Estimates for ideal, clean interfaces

With ML-predicted r2SCAN+rVV10, we obtain for Ni2In3(0001) [P-3m1] grown on GeSe(001) [Pnma] (remark: this method failed a lab check: work of separation) a work of separation of 1 J/m².
With ML-predicted r2SCAN+rVV10, we obtain for LuRh2(100) [Fd-3m] grown on Li3P(0001) [P63/mmc] (remark: this method failed a lab check: work of separation) a work of separation of 2.1 J/m².